BaRu3In2 [#63] by ML-r²SCAN -> reflectivity at 633 nm 55.7 %
MgFe2IrC [#123] by ML-r²SCAN -> reflectivity at 633 nm 48.2 %
NiPt5Cu6 [#10] by ML-r²SCAN -> reflectivity at 633 nm 67.3 %
La3Pd2P3 [#6] by ML-r2SCAN+rVV10 -> reflectivity at 633 nm 42.4 %
La10MgFeNi3Ag12Rh3 [#147] by ML-r²SCAN -> reflectivity at 633 nm 58.2 %
Ag2FeAu [#63] by ML-r²SCAN -> reflectivity at 633 nm 68.8 %
NbNiRuPt [#47] by ML-r²SCAN -> reflectivity at 633 nm 65.4 %
Ta5NbRu6 [#71] by ML-r²SCAN -> reflectivity at 633 nm 56.8 %
Zn4In2As5 [#12] by ML-r²SCAN -> reflectivity at 633 nm 37.9 %
Ca3SnRhPt2Zn2 [#38] by ML-r²SCAN -> reflectivity at 633 nm 58.4 %
Ta2MoIr [Fm-3m] by ML-r²SCAN -> reflectivity at 633 nm 56.5 %
Hf5GeOsC4O2 [#123] by ML-r²SCAN -> reflectivity at 633 nm 46.5 %
Gd3InSb [#221] by ML-r²SCAN -> reflectivity at 633 nm 48.9 %
Mn3Sn2Si [#191] by ML-r²SCAN -> reflectivity at 633 nm 54.1 %
Nb9Ga2Bi [#123] by ML-r²SCAN -> reflectivity at 633 nm 58.8 %
YMgIn2Ga [I-4m2] by ML-r²SCAN -> reflectivity at 633 nm 60.0 %
PdPt12Zn3 [P4/mmm] by ML-r²SCAN -> reflectivity at 633 nm 72.4 %
Ca2IrPtZn [Imm2] by ML-r²SCAN -> reflectivity at 633 nm 47.2 %
La5Ir4Ti [P4/mmm] by ML-r²SCAN -> reflectivity at 633 nm 54.9 %
Fe2CoSeN [P4/mmm] by ML-r²SCAN -> reflectivity at 633 nm 50.0 %
WNiB3 [#63] by ML-r²SCAN -> reflectivity at 633 nm 55.0 %
BaMgGe [P63/mmc] by ML-r²SCAN -> reflectivity at 633 nm 44.6 %
La3Ru2Sn7 [#65] by ML-r²SCAN -> reflectivity at 633 nm 51.3 %
Ca2Rh4PdGa3 [#115] by ML-r²SCAN -> reflectivity at 633 nm 59.1 %
La2Ag3Au [Fmmm] by ML-r²SCAN -> reflectivity at 633 nm 70.7 %
Ta2Mg3Al3 [#139] by ML-r²SCAN -> reflectivity at 633 nm 53.6 %
Ca3CdSbAs2Au4 [#166] by ML-r²SCAN -> reflectivity at 633 nm 46.5 %
ZrNi7 [#5] by ML-r²SCAN -> reflectivity at 633 nm 63.0 %
MoRu2IrB [#139] by ML-r²SCAN -> reflectivity at 633 nm 63.1 %
Cu5Si2 [#12] by ML-r²SCAN -> reflectivity at 633 nm 67.7 %
YCu2Ga3 [#164] by ML-r²SCAN -> reflectivity at 633 nm 58.6 %
Ag4Ga4Al3 [#2] by ML-r²SCAN -> reflectivity at 633 nm 76.4 %